Surrogate-model predictions for real and hypothetical materials

At the ML-r2SCAN+rVV10 level, a-Al₂O₃–MgO–SiO₂ (39.9 mol% Al₂O₃, 43.4 mol% MgO, 16.8 mol% SiO₂) (remark: a learned potential made the glass) shows a formation energy per atom (E_form) of -3.1 eV/atom. At the ML-r2SCAN+rVV10 level, amorphous Sc39La37Al24 oxide (remark: a learned potential made the glass) shows a density (d) of 4.8 g cm⁻³. According to ML-r2SCAN with HSE06 band edges, Mn₃Si on a 3C-SiC(110) substrate (remark: this method failed a lab check) has a Schottky barrier Φn of 0.4 eV. According to ML-r²SCAN, the (101) surface of SrK6O4 (Pnna) has a surface energy γ of 0.4 J/m^2. At the ML-r2SCAN+D3 level, a-Sb₁₆Se₇₅S₉ (at.%) (remark: a learned potential made the glass) shows a formation energy per atom (ΔEf) of 0.0 eV/atom. At the ML-HSE level, an Ac-on-Sr antisite in SrAcAgSe₃ (No. 198) (remark: further charges may be stable) shows a trap level Et − Ev (+1/0) of 2.5 eV. According to ML-HSE06 + SOC, the interface of In₀.₃₁₂₅Al₀.₅₆₂₅Ga₀.₁₂₅N with AlN, pseudomorphic on ZnO(101̄0) (remark: this method failed a lab check) has a conduction band offset ΔEc (positive if lower in the first layer) of 1.4 eV. At the ML-r2SCAN+rVV10 with HSE06 band edges level, P4/nmm SrTiN2(001) on P63/mmc BaAgSb(10-10) shows a valence band offset ΔEv (positive if lower in the substrate) of -0.9 eV. At the ML-r2SCAN+rVV10 level, Sb(0001) on GaPO4(01−12) (berlinite structure) (remark: this method failed a lab check) shows a work of separation of 0.3 J/m^2. At the ML-r2SCAN+U level, the (111̄) surface of Ba₉Sr₃Y₄Fe₈O₃₀ (No. 1) shows a surface energy γ of 1.0 J/m^2. At the ML-r²SCAN level, Fe₆₅Ni₁₇Si₅B₁₃ metallic glass (at.%) (remark: a learned potential made the glass) shows a density (d) of 7.5 g cm⁻³. According to ML-HSE, Zn₂BCr₃Se₈ (No. 166) has an electronic part of the relative permittivity (εel) of 9. At the ML-r2SCAN+rVV10 level, Mn₃Rh₅B₂ (No. 127) shows a shear elastic modulus of 99 GPa. According to ML-r2SCAN+rVV10, without spin-orbit coupling, averaged at 300 K, over all directions, Ga₃AgSiSe₇ (No. 173) has an average effective mass of holes of 1.5 m_0. According to ML-r²SCAN, Ta₄₂W₃₄B₂₄ metallic glass (at.%) (remark: a learned potential made the glass) has a density (d) of 15.9 g cm⁻³. At the ML-r2SCAN+D3 level, a-Ge₄₁Sb₇Te₁₀Se₄₂ (at.%) (remark: a learned potential made the glass) shows a formation energy per atom (ΔEf) of -0.1 eV/atom. According to ML-HSE, CaCr₂CdO₈ (No. 141) has an electronic part of the relative permittivity (εel) of 3.7. According to ML-r2SCAN+rVV10 with HSE06 band edges, the orthorhombic Si₂N₂O(010)/tetragonal NbO₂(100) heterojunction has a valence band offset ΔEv (positive if lower in the substrate) of -1.9 eV. According to ML-HSE, O-site N in Sc₂O₃ (No. 12) (remark: further charges may be stable) has a trap level Et − Ev (0/−1) of 1.8 eV. According to an ML model of the study of adsorption in HSE06+D4 (starting from r2SCAN+rVV10's structures), the (110) surface of SrY₂Te₄ (No. 122) has an adsorption energy of oxygen from HSE06 with the D4 dispersion correction of -0.1 eV. At the ML-r²SCAN level, HfTc₂W (No. 123) shows a Drude plasma energy ħΩ_p of 4.8 eV. At the ML-r2SCAN with hybrid band edges level, amorphous P0.8Mg0.2O1.6N0.4 on GaN (remark: a learned potential made the glass; this method failed a lab check) shows a conduction-edge offset (insulator relative to the semiconductor) of 4.2 eV. According to ML-r²SCAN, the (301) surface of HfZrGa₄Si₂ (No. 44) has an E_ads of OOH (r2SCAN) of 2.2 eV. At the ML-r²SCAN level, TaVSi (P4/nmm) shows an electron-phonon resistivity at 300 K of 20 uOhm cm.